Surrogate-model predictions.

| Compound | Space group | Case | Theory | Result |
|---|---|---|---|---|
| tetragonal CrHfGeO<sub>6</sub> | P4<sub>2</sub>nm | - | ML-r2SCAN+U | magnetization 0.23 T |
| tetragonal K<sub>3</sub>Zn<sub>2</sub>HF<sub>6</sub> | I4/mmm | - | ML-r2SCAN + SOC | CB spin splitting 0 meV |
| Mg2PoF2 | I4/mmm | - | ML-r2SCAN shifted to the HSE06 gap + SOC | birefringence (λ = 589 nm) 0.7 |
| triclinic C<sub>12</sub>H<sub>16</sub>N<sub>2</sub>O<sub>4</sub> | P-1 | - | ML-r2SCAN+rVV10 shifted to the HSE06 gap | double refraction at long wavelengths 0.3 |
| monoclinic LaZn<sub>3</sub>Ag<sub>2</sub>IO<sub>7</sub> | Pc | - | ML-DFT-r2SCAN | energy offset between the first and second valence bands 0.07 eV |
| trigonal Be<sub>4</sub>SiGeO<sub>8</sub> | P321 | at 300 K | ML-DFT-r2SCAN | phononic part of the thermal conductivity 29 W/(m·K) |
| triclinic Gd<sub>2</sub>Hf<sub>2</sub>CoTeO<sub>11</sub> | P-1 | at 300 K | ML-r2SCAN+U | isochoric volumetric heat capacity 2.5 MJ/(m³ K) |
| orthorhombic Li<sub>5</sub>Mn<sub>3</sub>O<sub>6</sub>F<sub>2</sub> | Pmma | - | ML-r2SCAN+U | E(lowest non-FM order) − E(FM) -49 meV per magnetic atom |
| Au2VIn | I4/mmm | - | ML-DFT-r2SCAN | interband ε<sub>2</sub> at 1.5 eV 28 |
| orthorhombic Ba<sub>2</sub>Cu<sub>2</sub>GaAlO<sub>7</sub> | Ima2 | - | ML-r2SCAN+U | predicted direct band gap 1.8 eV |
| orthorhombic RbEuSiTe<sub>4</sub> | P2<sub>1</sub>2<sub>1</sub>2<sub>1</sub> | - | ML-r2SCAN+rVV10 | F<sub>vib</sub>(1000 K) -531 meV/atom |
| rhombohedral Ba<sub>2</sub>ZrSnO<sub>6</sub> | R-3m | - | ML-DFT-HSE06 | predicted electronic band gap E<sub>g</sub> with SOC included 5.4 eV |
| InP(110)/CdF<sub>2</sub>(110) stack, coincidence cell 3 | - | - | ML-r2SCAN+rVV10 | dipole potential step across the interface 1.0 eV |
| rhombohedral Hf<sub>2</sub>PdIn | R3m | - | ML-r2SCAN+rVV10 | fraction of incident sunlight absorbed by an opaque specimen 46 % |
| Mn<sub>3</sub>Ga(001)/AlInAs<sub>2</sub>(100) [zincblende (110)] stack | - | - | ML-r2SCAN+rVV10 | shortest nearest-neighbor distance across the interface 2.5 angstrom |
| orthorhombic Ca<sub>2</sub>PdH<sub>4</sub> | Pmmn | - | ML-r2SCAN shifted to the HSE06 gap | predicted E<sub>onset</sub> − E<sub>g</sub> 0.34 eV |